Surrogate-model predictions

1. MgO, gallium atom occupying a magnesium lattice site complexed with a phosphorus atom occupying an oxygen lattice site: ML-HSE06 (remark: shallow levels aren't counted) transition level above valence band (0/-2) 6.14 eV